crystal & symmetry & case & method & remark & result \\
\hline
tetragonal KAgO(101)/hexagonal ZnO(101̄0) heterostructure & - & - & ML-r2SCAN+rVV10 with HSE06 band edges & - & valence band step from ZnO to KAgO 0.7 eV \\
trigonal barium strontium antimonide (BaSr₂Sb₂) & P3̄m1 & - & ML-r2SCAN and r2SCAN+rVV10 & - & static relative permittivity 13 \\
cubic vanadium metal & Pm3̄n & dilute limit of Cd doping & ML-r²SCAN & - & solution energy relative to the elemental solute 1.1 eV \\
orthorhombic Ba₂VO₃N & Pnma & pair of N_O and O_N antisite defects, charge: 0 & ML-r²SCAN & - & formation energy of a close antisite pair 1.2 eV \\
Al(100)–single-layer HfSe₂ interface & - & - & ML-r2SCAN+rVV10 with HSE06 band edges & this method failed a lab check & ΦBn 0.3 eV \\
La3Mg2Ag7 & R-3m & - & ML-r²SCAN & - & estimated VBM–CBM gap 0.0 eV \\
NaO & P21/c & - & ML-r²SCAN & - & high-frequency dielectric constant 2.5 \\
hexagonal La-Sc-In compound LaSc₅In₃ & P6₃/mcm & - & ML-r²SCAN & - & Drude plasma frequency 2.1 eV \\
orthorhombic lutetium zirconium oxide (Lu₂ZrO₅) & Pnma & pair of Lu_Zr and Zr_Lu antisite defects, charge: 0 & ML-r²SCAN & - & formation energy of a close antisite pair 1.1 eV \\
orthorhombic ordered Rb₀.₅Li₀.₅EuBi & Pnma & - & ML-r2SCAN+rVV10 & - & estimated VBM–CBM gap 0.1 eV \\
Y6CrGe2S14 & P1 & (001) surface & ML-r2SCAN+rVV10 & - & VBM depth below vacuum 4.6 eV \\
crystalline W₃Ti deposited on a-HfO₂ & - & - & ML-r²SCAN & a learned potential made the glass & work of adhesion Wad for rigid separation 3.4 J/m² \\
Ti5Mn2Pd3 & Amm2 & - & ML-r²SCAN & - & estimated VBM–CBM gap 0.0 eV \\
Sc3Ti2N4 & C2/m & (001) surface & ML-r²SCAN & - & work function Φ 3.6 eV \\
CuV deposited on a-HfO₂ & - & - & ML-r²SCAN & a learned potential made the glass & work of adhesion Wad for rigid separation 2.0 J/m² \\
HfMoC & C2/m & (101) surface & ML-r²SCAN & - & work function Φ 4.0 eV \\
melt-quenched amorphous 90.7TeO₂-9.3Ta₂O₅ (mol%) & - & - & ML-r²SCAN & a learned potential made the glass & formation energy per atom -1.7 eV per atom \\
R-3c Ga2O3(01-12) on R-3m GeSb2Te4(0001) & - & - & ML-r2SCAN+rVV10 & this method failed a lab check & work of separation W_sep 0.4 J/m² \\
tetragonal beryllium zirconium nitride (BeZrN₂) & I4₁/amd & Beᵢ center & ML-HSE06 & further charges may be stable & (+/0) thermodynamic transition level above the valence band edge 1.8 eV \\
In(101)–single-layer h-BN interface & - & - & ML-r2SCAN+rVV10 with HSE06 band edges & this method failed a lab check & ΦBn 2.5 eV \\
Y5Ge3 on 6H-SiC(000-1) & - & - & ML-r2SCAN with HSE06 band edges & this method failed a lab check & ΦBn 1.8 eV \\
bilayer NbTe₂ & - & - & ML-r2SCAN+rVV10 & this method failed a lab check & ideal work of separation 0.45 J/m² \\
monoclinic barium lanthanum gallium arsenide (BaLa₂Ga₂As₄) & C2/c & Gaᵢ diffusion, ion charge: 2, path: the easiest & ML-r2SCAN on a learned potential's paths & - & migration barrier 0.6 eV \\
Ba₀.₅Sr₀.₅Zr₀.₂₅Hf₀.₇₅O₃/Sr₀.₅Pb₀.₅TiO₃ heterostructure grown on SrTiO₃(001) & - & - & an ML model of a dielectric-dependent hybrid+SOC & this method failed a lab check & valence band step from Sr₀.₅Pb₀.₅TiO₃ to Ba₀.₅Sr₀.₅Zr₀.₂₅Hf₀.₇₅O₃ -1.5 eV \\